Properties predicted by machine learning (not first-principles results):

Y2ZrP3 (P-3m1, No. 164) | ML-DFT (r2SCAN) | Young's modulus 179 GPa
Pa6UN12 (R-3, No. 148) | ML-DFT (r2SCAN) | Young's modulus 215 GPa
BaHf(AsO4)2 (P-1) | ML-DFT (r2SCAN) | Young's modulus 88 GPa
Sc2AlSi (Amm2, No. 38) | ML-r2SCAN+rVV10 | Young's modulus 153 GPa
CuMnRuO6 (P-31c, No. 163) | ML-r2SCAN+U | Young's modulus 172 GPa
MgZn3Cd3Hg9O16 (C2/c, No. 15) | ML-r2SCAN+U | Young's modulus 56 GPa
Ta3VSe6 (P6322, No. 182) | ML-DFT (r2SCAN) | Young's modulus 156 GPa
Ba3CdCe3ZrAs8 (R-3m, No. 166) | ML-r2SCAN+rVV10 | Young's modulus 85 GPa
Ti3Zn3N (R-3m, No. 166) | ML-r2SCAN+rVV10 | Young's modulus 240 GPa
Na2Hf11TaTe8 (Cmmm) | ML-r2SCAN+rVV10 | Young's modulus 92 GPa
Sc2Ir2GaAl3 (Cm, No. 8) | ML-DFT (r2SCAN) | Young's modulus 128 GPa
PmPt4Mn (F-43m) | ML-DFT (r2SCAN) | Young's modulus 179 GPa
Li5Sr2Mn5 (P-6m2) | ML-r2SCAN+rVV10 | Young's modulus 42.5 GPa
Ni4RuSi5 (P4/mmm, No. 123) | ML-DFT (r2SCAN) | Young's modulus 181 GPa
Ca2CuSi (Amm2) | ML-DFT (r2SCAN) | Young's modulus 64 GPa
CdZr4(AsO4)6 (R-3, No. 148) | ML-DFT (r2SCAN) | Young's modulus 92 GPa